Estimated by a model fitted to DFT

- hexagonal InN(10-10) on a CdSb-type ZnAs(001) substrate: surrogate r2SCAN+rVV10 work of separation 1.78 J/m²
- cubic CdTe(111)A on a rhombohedral KLaTe<sub>2</sub>(0001) substrate: surrogate r2SCAN+rVV10 work of separation 0.38 J/m²
- Ca(001) on N-ended Ta2N(0001) (ε-Fe2N structure): surrogate r2SCAN+rVV10 (remark: this method has passed no lab check, and failed one on pairs that react) work of separation 2.48 J/m²
- P-6m2 MoC(10-10) on Pnma MoO3(100): surrogate r2SCAN+rVV10 (remark: this method failed a lab check: work of separation) work of separation 0.67 J/m²
- Cmc21 SrBi2Ta2O9(100) on I41/a SrWO4(001): surrogate r2SCAN+rVV10 work of separation 1.18 J/m²
- fcc Cu(100) on a tetragonal NdOBr(001) substrate: surrogate r2SCAN+rVV10 (remark: this method failed a lab check: work of separation) work of separation 0.42 J/m²
- Ni(001) on ThO2(110) (fluorite structure): surrogate r2SCAN+rVV10 (remark: this method failed a lab check: a work of adhesion's change between two substrates) work of separation 1.46 J/m²
- cubic FeRh(110) on a cubic InP(110) substrate: surrogate r2SCAN+rVV10 (remark: this method failed a lab check: work of separation) work of separation 2.08 J/m²
- rhombohedral NiS(11-20) on a hexagonal LaZn<sub>5</sub>(0001) substrate: surrogate r2SCAN+rVV10 work of separation 1.95 J/m²
- hexagonal TaB<sub>2</sub>(10-11) on a rhombohedral CaCO<sub>3</sub>(10-14) substrate: surrogate r2SCAN+rVV10 (remark: this method failed a lab check: work of separation) work of separation 0.72 J/m²
- monoclinic Ni<sub>3</sub>Sn<sub>4</sub>(001) on a chalcopyrite CuAlTe<sub>2</sub>(001) substrate: surrogate r2SCAN+rVV10 (remark: this method failed a lab check: work of separation) work of separation 1.11 J/m²
- Ti(0001) on Ta2C(01−12) (anti-CdI2 structure): surrogate r2SCAN+rVV10 (remark: this method has passed no lab check, and failed one on pairs that react) work of separation 4.39 J/m²
- cubic LaSb(100) on a D03 LaMg<sub>3</sub>(111) substrate: surrogate r2SCAN+rVV10 work of separation 1.18 J/m²
- fcc Pd(111) on a hexagonal Pt<sub>2</sub>Si<sub>3</sub>(10-10) substrate: surrogate r2SCAN+rVV10 work of separation 3.74 J/m²
- P4/mmm MnPd(110) on F-43m GaAs(111)A: surrogate r2SCAN+rVV10 (remark: this method failed a lab check: work of separation) work of separation 1.9 J/m²
- fcc Cu(111) on an orthorhombic YCuS<sub>2</sub>(101) substrate: surrogate r2SCAN+rVV10 (remark: this method failed a lab check: work of separation) work of separation 1.32 J/m²
- hexagonal Ta<sub>4</sub>AlC<sub>3</sub>(0001) on a monoclinic Ni<sub>3</sub>Sn<sub>4</sub>(100) substrate: surrogate r2SCAN+rVV10 work of separation 3.85 J/m²
- Pm-3m ScAl3(110) on I4/mmm Li2CN2(101): surrogate r2SCAN+rVV10 (remark: this method failed a lab check: work of separation) work of separation 0.64 J/m²
- tetragonal V<sub>5</sub>Si<sub>3</sub>(100) on a cubic InSb(100) substrate: surrogate r2SCAN+rVV10 (remark: this method failed a lab check: work of separation) work of separation 2.68 J/m²
- L10 NbIr(100) on an orthorhombic YGe<sub>3</sub>(001) substrate: surrogate r2SCAN+rVV10 work of separation 3.66 J/m²
- trigonal Ti<sub>2</sub>O(01-11) on a cubic LaMg(111) substrate: surrogate r2SCAN+rVV10 work of separation 1.84 J/m²
- monoclinic NbSb<sub>2</sub>(001) on an anti-PbCl2-type Cs<sub>2</sub>S(001) substrate: surrogate r2SCAN+rVV10 (remark: this method failed a lab check: work of separation) work of separation 0.67 J/m²
- hexagonal WC(10-10) on a monoclinic TiO(001) substrate: surrogate r2SCAN+rVV10 work of separation 4.03 J/m²
- C49 ZrSi<sub>2</sub>(010) on a tetragonal VNi<sub>3</sub>(001) substrate: surrogate r2SCAN+rVV10 work of separation 4.99 J/m²